Machine-learning estimates, not calculations

o-hafnium dioxide (Pca21), complex of Lu replacing Hf and Ni replacing Hf by ML-estimated DFT-HSE06 (remark: shallow levels aren't counted) -> transition level above valence band (+1/0) 0.74 eV
cubic Y2O3 (Ia-3), Ta on Y's site next to interstitial vanadium (V, which isn't a vacancy) by estimated DFT-HSE06 (remark: shallow levels aren't counted) -> transition level above valence band (+2/+1) 4.1 eV
diamond cubic Si (Fd-3m), interstitial Cr next to interstitial Ni by surrogate DFT-HSE06 (remark: shallow levels aren't counted) -> transition level above valence band (+1/0) 1.06 eV
anatase titania (I41/amd), complex of Cl in an interstitial position and Mn in an interstitial position by estimated DFT-HSE06 (remark: shallow levels aren't counted) -> transition level above valence band (+1/0) 3.14 eV
hexagonal gallium(III) nitride, complex of Al replacing Ga and Mn in an interstitial position by ML-estimated DFT-HSE06 (remark: shallow levels aren't counted) -> transition level above valence band (+2/+1) 1.62 eV
monoclinic gallia, complex of P replacing O and Ta replacing Ga by surrogate DFT-HSE06 (remark: shallow levels aren't counted) -> transition level above valence band (+5/+3) 1.33 eV
argutite (germanium oxide), complex of Be replacing Ge and a Ge vacancy defect by ML-DFT-HSE06 (remark: shallow levels aren't counted) -> transition level above valence band (-5/-6) 3.07 eV
α-aluminium oxide, complex of N replacing O and Sc replacing Al by estimated DFT-HSE06 (remark: shallow levels aren't counted) -> transition level above valence band (+4/+3) 0.38 eV
beta-silicon nitride (P63/m), complex of I replacing N and Na in an interstitial position by ML-DFT-HSE06 (remark: shallow levels aren't counted) -> transition level above valence band (+3/+1) 2.59 eV
2H-molybdenum(IV) sulfide, complex of Cl replacing S and O replacing S by ML-estimated DFT-HSE06 (remark: shallow levels aren't counted) -> transition level above valence band (+1/0) 0.88 eV
diamond-cubic Ge (Fd-3m), interstitial Ge next to interstitial Ni by ML-DFT-HSE06 (remark: shallow levels aren't counted) -> transition level above valence band (+2/0) 0.31 eV
monoclinic ZrO2 (P21/c), Sn on Zr's site next to interstitial H by surrogate DFT-HSE06 (remark: shallow levels aren't counted) -> transition level above valence band (+1/-1) 3.82 eV
monoclinic HfZrO4 (HZO) (Pc), complex of N replacing O and Li in an interstitial position, ordered mixed crystal by ML-DFT-HSE06 (remark: shallow levels aren't counted) -> transition level above valence band (+4/+2) 1.55 eV
4H-silicon carbide, complex of Cl replacing C and Ga replacing C by ML-predicted DFT-HSE06 (remark: shallow levels aren't counted) -> transition level above valence band (+2/+1) 2.21 eV
zinc-blende GaSb (F-43m), Cl on Sb's site next to Zn on Ga's site by estimated DFT-HSE06 (remark: shallow levels aren't counted) -> transition level above valence band (+1/-1) 0.63 eV
tetragonal ZrSiO4 (zirconium orthosilicate) (I41/amd), complex of Cl replacing O and Ti replacing Si by estimated DFT-HSE06 (remark: shallow levels aren't counted) -> transition level above valence band (-1/-2) 6.24 eV
2H-tungsten diselenide, complex of Li replacing W and N in an interstitial position by ML-DFT-HSE06 (remark: shallow levels aren't counted) -> transition level above valence band (+2/+1) 0.02 eV
bixbyite indium sesquioxide, complex of Mg replacing In and Y replacing In by estimated DFT-HSE06 (remark: shallow levels aren't counted) -> transition level above valence band (+1/0) 0.47 eV
hexagonal lanthanum(III) oxide, complex of C replacing La and Mg replacing La by ML-estimated DFT-HSE06 (remark: shallow levels aren't counted) -> transition level above valence band (0/-4) 4.14 eV
h-BN (P63/mmc), As on B's site next to interstitial K by surrogate DFT-HSE06 (remark: shallow levels aren't counted) -> transition level above valence band (+2/+1) 1.5 eV
bromellite (beryllia), complex of In replacing Be and F in an interstitial position by ML-DFT-HSE06 (remark: shallow levels aren't counted) -> transition level above valence band (-2/-4) 8.94 eV
hafnon (hafnium orthosilicate), complex of Ge replacing Si and Sr replacing Hf by surrogate DFT-HSE06 (remark: shallow levels aren't counted) -> transition level above valence band (+2/+1) 0.05 eV
wurtzite zinc(II) oxide (P63mc), complex of Sn replacing Zn and vanadium in an interstitial position by ML-predicted DFT-HSE06 (remark: shallow levels aren't counted) -> transition level above valence band (+2/+1) 1.86 eV
monoclinic InGaZnO4 (IGZO) (P2/m), complex of Na replacing Zn and Sc replacing Ga, ordered mixed crystal by ML-DFT-HSE06 (remark: shallow levels aren't counted) -> transition level above valence band (+1/0) 0.2 eV
tungstenite (tungsten disulphide) (P63/mmc), complex of Re replacing W and Ti replacing W by ML-predicted DFT-HSE06 (remark: shallow levels aren't counted) -> transition level above valence band (0/-1) 0.19 eV
zinc-blende gallium(III) phosphide, complex of In replacing Ga and H in an interstitial position by ML-predicted DFT-HSE06 (remark: shallow levels aren't counted) -> transition level above valence band (+1/-1) 1.29 eV
alpha-stannous oxide (P4/nmm), complex of Ga replacing Sn and P replacing O by estimated DFT-HSE06 (remark: shallow levels aren't counted) -> transition level above valence band (0/-1) 0.56 eV
MgO (Fm-3m), Ga on Mg's site next to interstitial Cr by ML-DFT-HSE06 (remark: shallow levels aren't counted) -> transition level above valence band (+3/+2) 2.68 eV
antiferrodistortive strontium titanium oxide, complex of Be replacing Sr and Li replacing Ti by ML-predicted DFT-HSE06 (remark: shallow levels aren't counted) -> transition level above valence band (0/-1) 0.62 eV
orthorhombic Si2N2O (disilicon dinitride oxide) (Cmc21), complex of P replacing N and Zn replacing Si by ML-predicted DFT-HSE06 (remark: shallow levels aren't counted) -> transition level above valence band (+2/+1) 1.18 eV
CaF2 (Fm-3m), Sn on Ca's site next to interstitial Li by ML-DFT-HSE06 (remark: shallow levels aren't counted) -> transition level above valence band (+3/+1) 4.8 eV
wurtzite aluminum nitride (P63mc), complex of Li replacing Al and Mn replacing Al by ML-predicted DFT-HSE06 (remark: shallow levels aren't counted) -> transition level above valence band (+2/+1) 0.15 eV